{"formula": "Ag4TiSe4", "sg": "I-42m", "xc": "ML-r²SCAN+rVV10", "density-of-states mass of conduction electrons [m₀]": 2.1}
{"formula": "Sr2TiGeO6", "sg": "C2/m", "xc": "ML-r²SCAN+U", "density-of-states mass of conduction electrons [m₀]": 3}
{"formula": "Rb5TiP3", "sg": "C2/c", "xc": "ML-DFT (r2SCAN)", "density-of-states mass of conduction electrons [m₀]": 3}
{"formula": "Sr4Ca2Mg4Ni2As9", "sg": "C2/m", "xc": "ML-DFT (r2SCAN)", "density-of-states mass of conduction electrons [m₀]": 2.5}
{"formula": "Ti2Br3F3", "sg": "Pm", "xc": "ML-r²SCAN+U+rVV10", "density-of-states mass of conduction electrons [m₀]": 12}
{"formula": "Tl3Ge3Se4S4", "sg": "C2/m", "xc": "ML-r²SCAN+rVV10", "density-of-states mass of conduction electrons [m₀]": 1.5}
{"formula": "C6I14N4O8S2", "sg": "Cc", "xc": "ML-r²SCAN+rVV10", "density-of-states mass of conduction electrons [m₀]": 7}
{"formula": "Ga2CuScSe5", "sg": "Cmc21", "xc": "ML-r²SCAN+rVV10", "density-of-states mass of conduction electrons [m₀]": 0.3}
{"formula": "K3GaO3", "sg": "C2/m", "xc": "ML-DFT (r2SCAN)", "density-of-states mass of conduction electrons [m₀]": 0.4}
{"formula": "Ga3Hg2TeI8", "sg": "I-42d", "xc": "ML-r²SCAN+rVV10", "density-of-states mass of conduction electrons [m₀]": 0.8}
{"formula": "Au3Si4P4H", "sg": "Cmce", "xc": "ML-DFT (r2SCAN)", "density-of-states mass of conduction electrons [m₀]": 0.6}
{"formula": "NiSn3(PO4)4", "sg": "Pm", "xc": "ML-r²SCAN+U", "density-of-states mass of conduction electrons [m₀]": 0.9}